At the ML-r2SCAN+rVV10 level, a SrHg (110) [Pm-3m]/Sr3As4 (110) [Fdd2] stack (remark: this method failed a lab check) shows a work of separation (WoS) of 1.05 J/m^2.

At the ML-r2SCAN with HSE06 band edges level, the Mo vacancy (VMo) in ZrTiMoO6 (space group Pc) (at the defect's most favorable μ limit) (remark: further charges may be stable) shows a defect formation energy with EF halfway between the VBM and CBM of 2.44 eV.

According to ML-HSE06 on a learned potential's paths, Se vacancy (V_{Se}) diffusion in Bi2Se3 (space group R-3m) (ion charge: -2, path: the easiest) has a migration energy barrier of 1.11 eV.

According to an ML model of the study of adsorption in HSE06 (starting from r2SCAN+rVV10's structures), the (01-15) surface of LiNi8Si8Te8 (space group R-3m) has a HSE06 ΔE_ads(S) of -0.81 eV.

At the ML-HSE06 level, a BaCa2Sn3O9(001) slab (space group P-1) (from the bulk band edges) shows an ionisation energy of 6.21 eV.

At the ML-r2SCAN with HSE06 band edges level, interstitial Mg in Mg3ZnS4 (space group P-43m) (in the growth that favours it most) (remark: further charges may be stable) shows a defect formation energy with EF halfway between the VBM and CBM of 1.40 eV.

According to ML-r2SCAN, Ni3Sn2Si (space group Cccm) has a predicted band gap of 0.00 eV.

At the ML-HSE06 level, Mn replacing Hf (MnHf) in Ba2HfO4 (space group I4/mmm) (remark: further charges may be stable) shows a donor level (0/+1) above Ev of 0.27 eV.